crystal & symmetry & case & method & ionization energy [eV] \\
\hline
tetragonal ScYO$_{3}$(100) surface & P-4n2, #118 & - & ML-r2SCAN+rVV10 & 5.75 \\
FeIn2(VO4)3 & C2 & (10-1) surface & ML-r2SCAN+U & 7.69 \\
monoclinic Ge$_{2}$TiO$_{6}$(31-1) surface & P2$_{1}$/c, #14 & - & ML-r2SCAN+rVV10 & 8.09 \\
monoclinic GaSe$_{2}$H$_{2}$F(101) surface & P2$_{1}$/c, #14 & - & ML-DFT (r2SCAN) & 6.35 \\
triclinic PbAgTlSe$_{2}$S$_{5}$(111) surface & P-1, #2 & - & ML-DFT (r2SCAN) & 4.95 \\
monoclinic SnMgK$_{2}$Cl$_{6}$(110) surface & P2$_{1}$/c, #14 & - & ML-r2SCAN+rVV10 & 6.07 \\
monoclinic Mg$_{3}$Rb$_{2}$Se$_{4}$(001) surface & C2/c, #15 & - & ML-r2SCAN+rVV10 & 4.49 \\
Zn2ZrGeN4 & P21/c & (101) surface & ML-DFT (r2SCAN) & 4.91 \\
triclinic Cu$_{3}$Lu$_{5}$O$_{12}$(001) surface & P1, #1 & - & ML-r2SCAN+U & 6.24 \\
BaLu2O4 & Cmcm & (130) surface & ML-DFT (r2SCAN) & 3.99 \\
rhombohedral ordered Hg$_{0.2}$Cd$_{0.8}$Te(11-20) surface & R3m, #160 & - & ML-r2SCAN+rVV10 & 5.45 \\
ScAlO3 & R-3 & (11-20) surface & ML-r2SCAN+U & 6.87 \\
trigonal Sn$_{2}$AlBa$_{2}$F$_{11}$(0001) surface & P3$_{2}$, #145 & - & ML-DFT (r2SCAN) & 6.05 \\
triclinic AlSc$_{2}$Rb$_{3}$F$_{12}$(30-1) surface & P-1, #2 & - & ML-r2SCAN+rVV10 & 8.02 \\
monoclinic Mg$_{3}$B$_{6}$C$_{8}$(111) surface & C2/c, #15 & - & ML-DFT (r2SCAN) & 4.14 \\
monoclinic CaTlI$_{3}$(001) surface & P2$_{1}$/m, #11 & - & ML-r2SCAN+rVV10 & 6.37 \\
monoclinic AgCsPSe$_{3}$(010) surface & P2$_{1}$/c, #14 & - & ML-r2SCAN+rVV10 & 4.67 \\
LiFeO2 & P41212 & (100) surface & ML-DFT (r2SCAN) & 5.08 \\
MnVTeO5 & C2/c & (100) surface & ML-r2SCAN+U & 5.91 \\
HfRuF6 & Fm-3m & (100) surface & ML-DFT (r2SCAN) & 5.94 \\
Th2Te3S & P21/m & (100) surface & ML-r2SCAN+rVV10 & 5.56 \\
trigonal SnBe$_{2}$I$_{6}$(0001) surface & P-31m, #162 & - & ML-r2SCAN+rVV10 & 6.00 \\
monoclinic Bi$_{2}$BaSe$_{2}$I$_{2}$(10-1) surface & C2/c, #15 & - & ML-r2SCAN+U & 5.19 \\
CaSc2Zn7CdO12 & P-1 & (103) surface & ML-r2SCAN+U+rVV10 & 5.48 \\
orthorhombic ZrLi$_{2}$Rb$_{2}$Se$_{4}$(010) surface & C222, #21 & - & ML-DFT (r2SCAN) & 3.55 \\
GaNbO4 & P2/c & (11-1) surface & ML-DFT (r2SCAN) & 7.63 \\
orthorhombic Zn$_{3}$La$_{4}$O$_{9}$(110) surface & Pnma, #62 & - & ML-r2SCAN+rVV10 & 4.58 \\
NbTaCu6Se8(110) surface & P-4m2, #115 & - & ML-r2SCAN+rVV10 & 4.71 \\
rhombohedral AlCu$_{5}$S$_{4}$(11-20) surface & R3m, #160 & - & ML-DFT (r2SCAN) & 5.05 \\
ZnTi(PS4)2 & C2/m & (11-2) facet & ML-DFT (r2SCAN) & 6.28 \\
Ge16BC14N & P-42m & (001) surface & ML-DFT (r2SCAN) & 4.98 \\
tetragonal Zn$_{5}$Na$_{2}$S$_{6}$(001) surface & P-4m2, #115 & - & ML-DFT (r2SCAN) & 3.28 \\